CaFe2O4-type BaLa₂O₄ was studied in ML-r²SCAN+rVV10 (remark: without LO-TO splitting), where its highest phonon wavenumber at q = 0 (without LO–TO splitting) equals 543 cm-1. triclinic Ca8 In1 Mg1 Sb1 Se6 Te3 (space group P1) was studied in ML-DFT (r2SCAN) (remark: without LO-TO splitting), where its highest phonon wavenumber at q = 0 (without LO–TO splitting) equals 237 cm-1.